ML estimates for known or invented materials (not calculations)

orthorhombic BaTiO$_3$ (100)/monoclinic AlGa$_3$N$_4$ (010) [wurtzite (11-20)] interface
functional: ML-r2SCAN+rVV10
shortest distance across: 1.9 Å

cubic MgRh$_2$O$_4$ (111)/rhombohedral MoS$_2$ (0001) interface
functional: ML-r2SCAN+rVV10
shortest distance across: 2.3 Å

R-3m RbLaS2(0001) on C2/m Pt3Si(10-1)
functional: ML-r2SCAN+rVV10
shortest distance across: 3.3 Å

cubic CdSe (110)/trigonal SrSb$_2$O$_6$ (11$\bar{2}$0) interface
functional: ML-r2SCAN+rVV10
shortest distance across: 2.2 Å

monoclinic ZrTe$_3$ (001)/tetragonal CuAlSe$_2$ (101) interface
functional: ML-r2SCAN+rVV10
shortest distance across: 2.7 Å

cubic Fe (111)/ferroelectric orthorhombic ZrO$_2$ (210) interface, lattice match 2
functional: ML-r2SCAN+rVV10
shortest distance across: 1.9 Å

hexagonal CdS (10$\bar{1}$0)/monoclinic Hf$_2$Te (001) interface
functional: ML-r2SCAN+rVV10
shortest distance across: 2.6 Å

CsCl-type TmTl (100)/tetragonal InGaSb$_2$ (001) [zincblende (100)] interface
functional: ML-r2SCAN+rVV10
shortest distance across: 2.9 Å

cubic ZrN (100)/rhombohedral B (01$\bar{1}$2) interface
functional: ML-r2SCAN+rVV10
shortest distance across: 1.8 Å

cubic BaF$_2$ (110)/cubic Xe (100) interface
functional: ML-r2SCAN+rVV10
shortest distance across: 3.6 Å

hexagonal WC (10$\bar{1}$0)/rhombohedral Bi$_2$Te$_3$ (0001) interface
functional: ML-r2SCAN+rVV10
shortest distance across: 2.6 Å

Fm-3m SrF2(110) on Fm-3m TaN(100)
functional: ML-r2SCAN+rVV10
shortest distance across: 2.1 Å